Mg₂HfO₄ [No. 12] / ML-DD-r2SCANH with spin-orbit coupling / predicted VBM–CBM gap 7.02 eV
BiSc₇Ga₂₄S₄₈ [No. 146] / ML-r2SCANh / heat of formation -1.10 eV per atom
Ge/Al₀.₃₁₂₅Ga₀.₆₈₇₅As₀.₆₂₅Sb₀.₃₇₅ interface (substrate: Ge(110)) / ML-HSE06 + spin-orbit coupling (remark: this method failed a lab check) / valence band lineup (Ge measured from Al₀.₃₁₂₅Ga₀.₆₈₇₅As₀.₆₂₅Sb₀.₃₇₅) 0.21 eV
corundum-type Mg₄Nb₂O₉(0001) with a hexagonal V₂AlC(0001) overlayer / ML-r2SCAN+rVV10 with HSE06 band edges (remark: this method failed a lab check) / n-type Schottky barrier height 0.71 eV
Mg₂Ge₂AsP₃(100) slab [No. 5], from the bulk band edges / ML-r²SCAN / ionization energy 5.59 eV
Ga₀.₆₂₅Al₀.₃₇₅As/GaP₀.₂₅As₀.₇₅ interface (substrate: GaAs(001)) / ML-HSE06 + spin-orbit coupling (remark: this method failed a lab check) / conduction band lineup (GaAs₀.₇₅P₀.₂₅ measured from Al₀.₃₇₅Ga₀.₆₂₅As) -0.17 eV
amorphous SiO₂/HfO₂ with a mixed-oxide dipole layer (50% Al, 50% Ta) / ML-r²SCAN (remark: a learned potential made the glass; this method failed a lab check; the HfO2 is largely crystalline) / threshold voltage shift 0.065 V
TiO₂ on InGaP₂ / ML-r2SCAN with hybrid band edges (remark: a learned potential made the glass; this method failed a lab check) / electron injection barrier 0.57 eV